# Output of a DFT surrogate

We ran ML-r2SCAN and r2SCAN+rVV10 on Al₃LuO₆ (space group Imm2, no. 44) and found that its electronic part of the relative permittivity (ε_el) is 3.30. When NbC (space group Fm3̄m, no. 225) is calculated with ML-GGA-PBEsol, the ρ(300 K) is 17.4 μΩ·cm. We ran ML-HSE06 + SOC on the Ge–Zn₀.₂₅Cd₀.₂₅Mg₀.₅S heterointerface, coherently strained to (110)-oriented GaAs (remark: this method failed a lab check) and found that its ΔE_v (Ge relative to Zn₀.₂₅Cd₀.₂₅Mg₀.₅S) is 2.50 eV. We ran ML-r2SCAN with HSE06 band edges on a Zr₃Fe/InAlAs₂(001) stack (remark: this method failed a lab check) and found that its barrier height Φ_Bn is 0.39 eV. We ran ML-r²SCAN on the (11-1) surface of C4H4CdN4O6 (space group P21/c) and found that its VBM depth below vacuum is 6.99 eV. When a neutral P vacancy in BaGd3Y4P8 (space group I4/mmm) (P-rich) is calculated with ML-r²SCAN, the energy of formation is 1.33 eV. We ran ML-r2SCAN+rVV10 on Si10H18B2O8Zn (space group P21/c) and found that its estimated VBM–CBM gap is 4.03 eV. We ran ML-r2SCAN+rVV10 on PdSe₂ monolayer in contact with MoSi₂(110) and found that its W_ad (unrelaxed) is 2.11 J m-2. When Hg2SrF6 (space group Immm) is calculated with ML-r²SCAN, the m_e* is 0.50 m0. When the ZnO–In₀.₁₂₅Al₀.₁₂₅Ga₀.₇₅N heterointerface, coherently strained to (0001)-oriented GaN is calculated with ML-HSE06 + SOC (remark: this method failed a lab check), the ΔE_v (ZnO relative to In₀.₁₂₅Al₀.₁₂₅Ga₀.₇₅N) is 0.03 eV. We ran ML-r2SCAN+rVV10 on SnO monolayer in contact with Zn(101̄0) and found that its W_ad (unrelaxed) is 0.36 J m-2. When VNi5Zn4 (space group P4/mmm) is calculated with ML-r²SCAN, the shear elastic modulus is 73 GPa. We ran ML-r2SCAN+rVV10 with HSE06 band edges on a Zr(0001) (P6₃/mmc) contact to SrGa₄O₇(110) (C2/c) (remark: this method failed a lab check) and found that its barrier height Φ_Bn is 0.11 eV. When Rh(111) on TaN-ended Ta2N(−12−11) (ε-Fe2N structure) is calculated with ML-r2SCAN+rVV10 (remark: this method failed a lab check), the work of separation is 5.09 J m-2. We ran ML-r2SCAN+rVV10 on Zr(0001)/polar orthorhombic hafnia-structured ZrO₂(110) (remark: this method failed a lab check) and found that its work of separation is 2.39 J m-2. When the (100) face of CuGaO₅As (space group P2₁/c, no. 14) (from the bulk band edges) is calculated with ML-r²SCAN, the VBM depth below vacuum is 7.62 eV. When ordered In₀.₁₂₅Al₀.₈₇₅P (space group Cm, no. 8) is calculated with ML-r²SCAN, the static dielectric constant is 10.0. When monolayer SnS2 on Cu(100) is calculated with ML-r2SCAN+rVV10 with HSE06 band edges (remark: this method failed a lab check), the barrier height Φ_Bn is 0.47 eV. We ran ML-r²SCAN on a neutral vacancy on the cesium sublattice in HfCs₂F₆ (space group P6̄2m, no. 189) (Cs-rich growth conditions) and found that its energy of formation is 8.09 eV. We ran ML-r2SCAN+U on BiBaF₇ (space group P2₁/m, no. 11) and found that its formation energy from the elements is -2.85 eV atom⁻¹. We ran ML-r2SCAN+rVV10 on Ca₂₄H₃₈Si₂ (space group P1̄, no. 2) and found that its shear elastic modulus is 27.9 GPa. When NiFe₃As₄ (space group Pm, no. 6) is calculated with ML-r²SCAN, the mean linear CTE at 300 K is 13.6 ppm/K. When F on S's site in Cs2PS5 (space group P-1) is calculated with ML-r2SCAN with HSE06 band edges (remark: further charges may be stable), the (0/1+) CTL above the VBM is 1.44 eV. We ran ML-r²SCAN on Fe₅Sc₂Ge₄ (space group Fmmm, no. 69) and found that its formation energy from the elements is -0.23 eV atom⁻¹. When antimonene monolayer in contact with Ru(0001) is calculated with ML-r2SCAN+rVV10, the W_ad (unrelaxed) is 1.94 J m-2. We ran ML-r²SCAN on Al₂Rh₄Ca₃ (space group C2/m, no. 12) and found that its plasma frequency ω_p is 3.34 eV. We ran ML-r²SCAN on BiLa₂O₂ (space group Cmme, no. 67) and found that its electronic part of the relative permittivity (ε_el) is 9.9. We ran ML-r²SCAN on the (21̄1̄6) face of Cd₃Sr₃Si₄P₁₀ (space group R3̄, no. 148) and found that its VBM depth below vacuum is 4.37 eV. When C₅H₄NiN₂O₅ (space group P2₁/c, no. 14) is calculated with ML-r2SCAN+rVV10, the hole effective mass m_h* is 7.2 m0. We ran an ML model of a dielectric-dependent hybrid + SOC on the SrHf₀.₇₅Sn₀.₂₅O₃–PbHf₀.₂₅Sn₀.₇₅O₃ heterointerface, coherently strained to (001)-oriented PbSn₀.₅Ti₀.₅O₃ (remark: this method failed a lab check) and found that its ΔE_v (SrHf₀.₇₅Sn₀.₂₅O₃ relative to PbHf₀.₂₅Sn₀.₇₅O₃) is -1.09 eV. We ran ML-HSE on the (011) face of SnAg₂BaSe₄ (space group I222, no. 23) (from the bulk band edges) and found that its VBM depth below vacuum is 3.72 eV. We ran ML-HSE on Zn₂HCl₃ (space group Pmm2, no. 25) and found that its estimated VBM–CBM gap is 4.96 eV.